Neural-network predictions for possibly hypothetical materials (not calculations):

ML-hybrid DFT (HSE06) predicts that TlLuSe2 in R-3m has an electronic contribution to the dielectric constant of 7.37.
ML-DFT (r2SCAN) gives Nb3Si in Pm-3n a resistivity ρ at 300 K of 116 micro-ohm cm.
ML-r2SCAN+rVV10 gives Ba2ScGeN in P2_1/m (at T = 300 K) a lattice thermal conductivity κ_pure of isotopically pure material of 2.46 W/m-K.
ML-r2SCAN, from the Fermi surface gives Sc2Zn9Sn3Pd4 in Pm-3m an average plasma frequency ω_p of 3.58 eV.